Within ML-r2SCAN, Ta₂WMn₉ in P4/mmm is found to have a spectral position of the reflectivity minimum of 496 nm.

CaYCu₂Ga₄ in Amm2 was studied in ML-r2SCAN, where its spectral position of the reflectivity minimum equals 529 nm.